compound; space group; system; functional; remark; result
Zn₂PH; Pm; -; ML-r²SCAN; -; hole effective mass mp* 0.43 mₑ
FeMn₃Ca₄O₈F₈; P2₁2₁2₁; -; ML-r2SCAN+U; -; compression modulus 113 GPa
MnGeBO5; Pnma; -; ML-r2SCAN+U; -; electron effective mass m* 3.8 mₑ
RhTe₂/monolayer MoS₂ contact; -; -; ML-r2SCAN+rVV10; -; unrelaxed W_sep 0.31 J/m^2
In₇Cu₁₆Tc₆; Fm-3m; -; ML-r2SCAN, quasi-harmonic to first order; -; mean linear thermal expansion coefficient at 300 K from r2SCAN 13.6 ppm/K
SnBiSe₂Br; Pnma; -; ML-r2SCAN+rVV10; -; hole effective mass mp* 1.03 mₑ
Re₃Cs₃Se₄I₄; P-1; -; ML-r2SCAN+rVV10; without LO-TO splitting; top zone-centre optical mode 285 1/cm
As₄PbSe₇; P-3m1; for T = 300 K; ML-r2SCAN+rVV10; -; isotopically pure κph 1.15 W m⁻¹ K⁻¹
NbC(100)/monolayer PbI₂ contact; -; -; ML-r2SCAN+rVV10 with HSE06 band edges; this method failed a lab check; Ec − EF at the interface -0.47 eV
Ir₁₅Ni₂₄Cu₄Ga₅; Imm2; -; ML-r²SCAN; -; ΔEf -0.07 eV atom⁻¹
amorphous Si₂₉Se₅₁Te₂₀; -; -; an ML model of a learned potential; -; specific mass 3.49 g/cm^3
cubic BAs(110) with a hexagonal Ru(0001) overlayer; -; -; ML-r2SCAN+rVV10 with HSE06 band edges; this method failed a lab check; Ec − EF at the interface 1.21 eV